Estimates, from a fitted model

# ML-estimated formation enthalpy [eV per atom]; ML-estimated total thermal conductivity [W m⁻¹ K⁻¹]; ML-estimated Debye temperature [K]; ML-estimated volume per atom [Å³]
Na3MoN3 (#9) is -0.47 4.0 385 15.3
SrGd2 is -0.01 5.6 151 40
ScBr3 (#12) is -2.00 1.7 163 30
Cu9Rh2 is -0.01 62 328 12.2
Rb2W3O10 is -2.27 2.1 288 15.2
CrSn5O8 is -1.75 3.0 298 16.1
Sb4Pt is -0.34 4.2 231 26
SrAlSiO4F is -3.55 3.5 596 11.5
KInF4 is -2.90 2.8 288 15.9
Pr5Ti6Sn11 is -0.66 4.8 265 24
Al2CuDy6O13 is -3.52 2.3 429 12.7
Ru4O11 is -0.88 9 504 11.0
SrK2Si2O6 (#14) is -3.01 1.5 417 15.4
Rb3LaMn3AgF13 is -3.07 1.0 297 16.2
CaNi(PbO3)2 is -1.53 3.0 339 12.8
Zn1.69Cu1.28Te0.8As2O7.2 is -1.35 1.5 306 14.1
Cu0.92Co1.82Mn0.25S4 is -0.53 4.4 356 15.5
IF3 is -1.33 1.1 174 17.3
Cu0.19Mg0.81F2 is -3.51 5.0 571 10.8
Mg2C is -0.06 20 795 13.5
B5Ga2 is 0.04 47 678 9.8
Gd3Cl2O3F9 is -2.82 1.5 259 14.9
AgNi3Al9 is -0.37 48 488 15.1
PdTe0.86Bi0.14 is -0.39 11 192 21
HfBr2 is -1.41 4.4 186 25
LiH2 (#225) is -0.28 8 751 7.8
Rb2Mn3Te4 is -0.82 1.2 148 33
GdCo3 is -0.20 12 266 15.0
Zr0.22Y0.78O1.893 is -3.77 2.1 537 13.3
SiNiO3 is -2.38 7.1 663 10.1
Li2CaF4 is -3.65 3.8 515 11.1
Au2Se3 (#43) is 0.01 1.2 147 24